Estimated by a model fitted to DFT

{"formula": "cubic VN(100)/orthorhombic BaPbO3(121)", "xc": "estimated r²SCAN+rVV10", "remark": "this method failed a lab check: work of separation", "interfacial work of separation [J/m^2]": 3.07}
{"formula": "cubic CsCl(110)/cubic SrTiO3(110)", "xc": "estimated r²SCAN+rVV10", "interfacial work of separation [J/m^2]": 0.69}
{"formula": "monoclinic TaAs2(20-1)/cubic Rh2P(111)", "xc": "estimated r²SCAN+rVV10", "interfacial work of separation [J/m^2]": 2.25}
{"formula": "P63/mmc Mg(0001) on Fm-3m RbBr(100)", "xc": "estimated r²SCAN+rVV10", "remark": "this method failed a lab check: work of separation", "interfacial work of separation [J/m^2]": 0.17}
{"formula": "orthorhombic NiSb2(010)/cubic Cu(111)", "xc": "estimated r²SCAN+rVV10", "interfacial work of separation [J/m^2]": 1.8}
{"formula": "P-6m2 NbN(10-11) on I41/amd Sn(101)", "xc": "estimated r²SCAN+rVV10", "interfacial work of separation [J/m^2]": 2.62}
{"formula": "I4/mmm TiAl3(112) on I41md TaP(001)", "xc": "estimated r²SCAN+rVV10", "interfacial work of separation [J/m^2]": 4.4}
{"formula": "P-31m Ta2N(0001) on Imma BaAg2(011)", "xc": "estimated r²SCAN+rVV10", "interfacial work of separation [J/m^2]": 2.19}
{"formula": "orthorhombic CoGe2(110)/cubic PdCu3(100)", "xc": "estimated r²SCAN+rVV10", "interfacial work of separation [J/m^2]": 3}
{"formula": "Fm-3m Rh(100) on C2/m Sb2AsS2(20-1)", "xc": "estimated r²SCAN+rVV10", "remark": "this method failed a lab check: work of separation", "interfacial work of separation [J/m^2]": 2.51}
{"formula": "Fd-3m Bi2Ru2O7(100) on Fm-3m KCl(100)", "xc": "estimated r²SCAN+rVV10", "remark": "this method failed a lab check: work of separation", "interfacial work of separation [J/m^2]": 0.46}
{"formula": "tetragonal NbAs(001)/monoclinic ScNbO4(11-1)", "xc": "estimated r²SCAN+rVV10", "remark": "this method failed a lab check: work of separation", "interfacial work of separation [J/m^2]": 2.63}
{"formula": "orthorhombic Nb3B4(001)/orthorhombic Ag2BaSnS4(001)", "xc": "estimated r²SCAN+rVV10", "remark": "this method failed a lab check: work of separation", "interfacial work of separation [J/m^2]": 2.46}
{"formula": "tetragonal Gd2BiO2(001)/orthorhombic Ir2Si(001)", "xc": "estimated r²SCAN+rVV10", "interfacial work of separation [J/m^2]": 3.31}
{"formula": "B-type pentoxide-structured Nb2O5(111)/RuAl(110) interface", "xc": "estimated r²SCAN+rVV10", "remark": "this method failed a lab check: a work of adhesion's change between two substrates", "interfacial work of separation [J/m^2]": 1.45}
{"formula": "hexagonal Ti2GaN(0001)/hexagonal LiPd(0001)", "xc": "estimated r²SCAN+rVV10", "interfacial work of separation [J/m^2]": 4.45}